1. Sr4As2S6ICl (space group Pmn21): ML-r2SCAN+rVV10 splitting of the top two valence bands 0.001 eV
2. FrCs2YV2O8 (space group P-3m1): ML-DFT-r2SCAN splitting of the top two valence bands 0.000 eV
3. Rb3KMo2Se8 (space group P-3m1): ML-r2SCAN+rVV10 splitting of the top two valence bands 0.003 eV
4. Na3Li3Hf2Sc6Te16 (space group Fm-3): ML-r2SCAN+rVV10 splitting of the top two valence bands 0.001 eV
5. As4S3I2 (space group P-1): ML-r2SCAN+rVV10 splitting of the top two valence bands 0.086 eV
6. RbAg3S2 (space group P-1): ML-r2SCAN+rVV10 splitting of the top two valence bands 0.069 eV
7. TlGeSbTe3 (space group P21/m): ML-r2SCAN+rVV10 splitting of the top two valence bands 0.251 eV
8. Sr3LaB9O18 (space group P63/m): ML-DFT-r2SCAN splitting of the top two valence bands 0.002 eV
9. NaCoGe2Pt2F16 (space group Cm): ML-DFT-r2SCAN splitting of the top two valence bands 0.133 eV
10. Si17H14BFNa2O2 (space group P21): ML-r2SCAN+rVV10 splitting of the top two valence bands 0.001 eV
11. RbYGeO4 (space group P21/m): ML-DFT-r2SCAN splitting of the top two valence bands 0.037 eV
12. MgWO4 (space group Cmmm): ML-DFT-r2SCAN splitting of the top two valence bands 0.595 eV
13. RbGaCl3 (space group P21/c): ML-r2SCAN+rVV10 splitting of the top two valence bands 0.000 eV
14. Cs5BiO4F2 (space group Amm2): ML-r2SCAN+rVV10 splitting of the top two valence bands 0.010 eV
15. In2SiO4Se (space group Pbcm): ML-DFT-r2SCAN splitting of the top two valence bands 0.001 eV
16. NaLiZnSe2 (space group P3m1): ML-DFT-r2SCAN splitting of the top two valence bands 0.000 eV
17. CsMoO3Cl (space group P21/m): ML-DFT-r2SCAN splitting of the top two valence bands 0.002 eV
18. Ca4GeSe5 (space group I4): ML-r2SCAN+rVV10 splitting of the top two valence bands 0.665 eV
19. CsPb(InF4)3 (space group Cm): ML-DFT-r2SCAN splitting of the top two valence bands 0.950 eV
20. NH4ScAsO4F (space group Cc): ML-r2SCAN+rVV10 splitting of the top two valence bands 0.006 eV
21. Na6SrO4 (space group P42/nmc): ML-DFT-r2SCAN splitting of the top two valence bands 0.000 eV
22. RbAsS2 (space group P4/mbm): ML-r2SCAN+rVV10 splitting of the top two valence bands 0.001 eV
23. LuNbSe4 (space group I41/a): ML-DFT-r2SCAN splitting of the top two valence bands 0.016 eV
24. BaCaCdBi2 (space group Cmc21): ML-r2SCAN+rVV10 splitting of the top two valence bands 0.063 eV
25. NaTlCdTe2 (space group C2/m): ML-r2SCAN+rVV10 splitting of the top two valence bands 0.133 eV
26. ordered RbI0.75Cl0.25 (space group Cmmm): ML-r2SCAN+rVV10 splitting of the top two valence bands 0.001 eV
27. KSrCdF5 (space group C2/c): ML-r2SCAN+rVV10 splitting of the top two valence bands 0.020 eV
28. RbBi (space group P21/c): ML-r2SCAN+rVV10 splitting of the top two valence bands 0.004 eV
29. Ba2Ra2HgO5 (space group Immm): ML-DFT-r2SCAN splitting of the top two valence bands 0.184 eV
30. NaSc(SO4)2 (space group C2/m): ML-DFT-r2SCAN splitting of the top two valence bands 0.159 eV
31. K3VO4 (space group C2): ML-DFT-r2SCAN splitting of the top two valence bands 0.005 eV
32. (NH4)2TeF6 (space group Fm-3m): ML-r2SCAN+rVV10 splitting of the top two valence bands 1.596 eV